Rough figures, taken from calculations and perturbed at random

approximate HSE06 gives the nearest-neighbour configuration of the Sn-on-Hf substitution and the Sn_Hf substitutional defect in monoclinic HfO2 a binding energy of the +1 complex of 0.18 eV.
approximate HSE06 predicts that the V_In defect directly beside the H_i defect in bixbyite In2O3 has a fixed-charge binding energy (q = -2) of 2.23 eV.
approximate HSE06 gives C on N's site next to Mg on Si's site in β-Si3N4 (remark: C_N–Mg_Si can rearrange into a lower defect) a binding energy (positive if they attract) (C_N(+1) + Mg_Si(0) + h⁺ → C_N–Mg_Si(+2)) of 1.58 eV.
approximate HSE06 gives Zn replacing a Ga atom paired with Zn replacing a Ga atom in zinc-blende GaP (F-43m) a binding energy of the 0 complex of -0.25 eV.
approximate HSE06 gives the 1NN complex of C occupying one Si site with B substituting for Si in 3C-SiC a complex binding energy, B_Si(+1) + C_Si(0) → B_Si–C_Si(+1) of 0.21 eV.
approximate HSE06 predicts that Mg occupying one C site immediately neighbouring one Be atom in place of a host C atom in diamond has a binding energy of the neutral pair of 6.65 eV.
approximate HSE06 predicts that one H atom in an interstitial position and one La atom in place of a host Hf atom side by side in zircon-type HfSiO4 has a binding energy (positive if they attract) (Fermi level at mid-gap) of 0.1 eV.
approximate HSE06 gives a C atom occupying a N site next to the N vacancy in bulk hexagonal BN (remark: C_N–v_N(0) has rearranged away from the named sites) a binding energy, neutral complex from neutral partners of 3.02 eV.
approximate HSE06 gives the S_N-V_N complex in wurtzite AlN a pair binding energy at total charge +1 of 0.1 eV.
approximate HSE06 predicts that Mg on Ga's site next to Mn on Ga's site in wurtzite GaN has a binding energy (positive if they attract) (Mg_Ga(-1) + Mn_Ga(0) → Mg_Ga–Mn_Ga(-1)) of 0.09 eV.
approximate HSE06 predicts that the Be_Al-H_i pair in zinc-blende AlAs has a binding energy of the neutral pair of 2.86 eV.
approximate HSE06 gives a Se atom occupying a S site paired with a Ta_Mo substitution in 2H-MoS2 (P63/mmc) a binding energy of the neutral pair of -0.39 eV.